Surrogate-model predictions

Within ML-predicted r2SCAN+rVV10, orthorhombic CoGe₂ (110) on top of trigonal Ta₂C (01-11) is found to have a work of separation of 3.61 J/m2.

Fm-3m Pt(111) on Fdd2 Y3Ge5(010) was studied in ML-predicted r2SCAN+rVV10, where its work of separation equals 3.43 J/m2.

Within ML-predicted r2SCAN+rVV10, hexagonal MgB₂ (10-10) on top of rhombohedral Pt₂Te₃ (0001) is found to have a work of separation of 1.23 J/m2.

Within ML-predicted r2SCAN+rVV10, CsCl-type NdCd (110) on top of hexagonal AuSn (0001) is found to have a work of separation of 2.47 J/m2.

Within ML-predicted r2SCAN+rVV10, tetragonal TiAl₃ (001) on top of tetragonal MgAs₄ (100) (remark: this method failed a lab check: work of separation) is found to have a work of separation of 2.23 J/m2.

Within ML-predicted r2SCAN+rVV10, Fe (110)/BN (110) (zinc blende type) (remark: this method failed its lab check) is found to have a work of separation of 2.52 J/m2.

tetragonal Sr₂Nb₅O₉ (001) on top of cubic Co₂MnSi (111) was studied in ML-predicted r2SCAN+rVV10, where its work of separation equals 2.29 J/m2.

P-421m BaSe3(001) on P63mc CdSe(11-20) was studied in ML-predicted r2SCAN+rVV10, where its work of separation equals 0.5 J/m2.

bcc Ra (100) on top of X₁-La₂SiO₅ (100) was studied in ML-predicted r2SCAN+rVV10 (remark: this method failed a lab check: work of separation), where its work of separation equals 0.73 J/m2.

Within ML-predicted r2SCAN+rVV10, Co (0001)/TaN-terminated TaN (0001) (ε-TaN type) (remark: this method has passed no lab check, and failed one on pairs that react) is found to have a work of separation of 2.74 J/m2.

Within ML-predicted r2SCAN+rVV10, fcc Cu (100) on top of rhombohedral RbPrSe₂ (0001) (remark: this method failed a lab check: work of separation) is found to have a work of separation of 0.43 J/m2.

hexagonal Zr₅Si₃ (10-10) on top of tetragonal Bi₂OS₂ (001) was studied in ML-predicted r2SCAN+rVV10 (remark: this method failed a lab check: work of separation), where its work of separation equals 2.87 J/m2.